- monoclinic Cu(BrSe₃)₂·2H₂O (P2₁/c), T/K = 300: ML-r2SCAN+rVV10 monoisotopic lattice thermal conductivity 0.75 W m⁻¹ K⁻¹
- tetragonal Sr₂Mo₂PbO₉ (P4/nmm): ML-r2SCANh optical dielectric constant 3.72
- GaN (10−10)–Mo (110) interface: ML-r2SCAN+rVV10 (remark: this method failed a lab check) reversible work per unit area to separate the interface into two free surfaces 2.97 J m-2
- film of TiAl₃ on 3C-SiC (100): ML-r2SCAN with HSE06 band edges (remark: this method failed a lab check) Schottky barrier Φ_n 0.39 eV